Machine-learning estimates, not calculations

Cd on In's site next to Ta on In's site in bixbyite In2O3 in Ia-3 was studied in ML-predicted HSE06, where its binding energy (positive if they attract) (between neutral defects) equals 2.87 eV.
Within surrogate HSE06, the nitrogen–carbon complex (N_O–C_Cu) in cubic Cu₂O in Pn-3m is found to have a binding energy (positive if they attract) (C_Cu(+1) + N_O(0) → C_Cu–N_O(+1)) of 1.27 eV.